formula	symmetry	functional	inverse volume compressibility [GPa]
rhombohedral Ni$_2$Cu$_3$	R-3m	ML-DFT (r2SCAN)	184
tetragonal HfSb$_2$Zn$_4$	P4$_2$/mnm	ML-DFT (r2SCAN)	75
tetragonal SrRhAs	I4$_1$md	ML-DFT (r2SCAN)	83
Sc2GaC	R-3m	ML-DFT (r2SCAN)	88
La4Ge3Zn	P4/mmm	ML-DFT (r2SCAN)	60
tetragonal Ca$_2$HfAl$_8$Zn$_4$Ga	P4/mmm	ML-DFT (r2SCAN)	75
Ni2IrHg3	C2/m	ML-DFT (r2SCAN)	107
cubic Hf$_3$TaC$_4$	Pm-3m	ML-DFT (r2SCAN)	273
Mn3Ni6Ge4W3	P4/mmm	ML-DFT (r2SCAN)	187
cubic LaIrP	P2$_1$3	ML-DFT (r2SCAN)	135
Mg8NbAlIr4	C2/m	ML-DFT (r2SCAN)	103
Sc2Cd8Se5S5	I4/mmm	ML-r²SCAN+rVV10	71
ErPtP	P-6m2	ML-DFT (r2SCAN)	136
orthorhombic Mg$_2$Ti$_6$SiAu$_2$	Immm	ML-DFT (r2SCAN)	109
Sr3IrN3	P63/m	ML-DFT (r2SCAN)	70
monoclinic Ba$_2$Pd$_3$In$_5$	C2/m	ML-DFT (r2SCAN)	56